Estimates from a network trained on simulations (not calculations):

monoclinic Sr$_{3}$Ag$_{2}$Sb$_{4}$ (strontium silver antimonide) (C2/m, monoclinic) / ML-r2SCAN+rVV10 / shear modulus 21.4 GPa
non-crystalline (SiO$_{2}$)$_{0.84}$(SrO)$_{0.16}$ / ML-DFT-r2SCAN (remark: a learned potential made the glass) / predicted gap with tail states 4.38 eV
non-crystalline In$_{10}$Te$_{14}$Se$_{76}$ (at.%) / ML-r2SCAN with HSE06's shift (remark: a learned potential made the glass; this method failed a lab check) / predicted Tauc gap 1.06 eV
amorphous SiO2/HfO2 with an oxide layer of 75% C and 25% Y / ML-DFT-r2SCAN (remark: a learned potential made the glass; this method failed a lab check; the HfO2 is largely crystalline) / threshold shift -0.505 V
Hf4CuN2 (R-3m), neutral N vacancy, N-rich / ML-DFT-r2SCAN / formation energy 4.25 eV
orthorhombic Yb-Ir-Ga compound YbIrGa (Pnma, orthorhombic) / ML-DFT-r2SCAN / plasma frequency 2.92 eV
non-crystalline (ZnO)$_{0.729}$(MgO)$_{0.229}$(Nb$_{2}$O$_{5}$)$_{0.042}$ / ML-DFT-r2SCAN (remark: a learned potential made the glass) / static dielectric constant 13.4
monoclinic Sc$_{5}$H$_{5}$P$_{4}$ (C2/m, monoclinic), neutral vacant P site (Vac$_{\mathrm{P}}$), P-rich / ML-DFT-r2SCAN / formation energy 2.02 eV
monoclinic Sr$_{2}$Mg$_{2}$TaNbN$_{6}$ (P2$_{1}$/m, monoclinic) / ML-DFT-r2SCAN (remark: without LO-TO splitting) / highest zone-center phonon 820 cm-1
non-crystalline Si$_{0.77}$Sr$_{0.14}$Mg$_{0.09}$O$_{1.098}$N$_{0.448}$ / ML-DFT-r2SCAN (remark: a learned potential made the glass) / formation energy -2.38 eV/atom
tetragonal Hf-Ti-Mn-Ir compound HfTi$_{3}$Mn$_{4}$Ir$_{8}$(100) slab (P4$_{2}$22, tetragonal) / ML-RPBE / adsorption energy of H by RPBE -0.73 eV
monoclinic Zr$_{2}$O(TaO$_{4}$)$_{2}$ (C2/m, monoclinic) / ML-DFT-HSE06 / electronic permittivity 4.24